Machine-learning estimates, not calculations

Calculations on the (Cl_{i} + Sc_{C}) complex in cubic diamond (C) with ML-HSE06 yield a binding energy (positive if they attract) (between neutral defects) of 3.98 eV.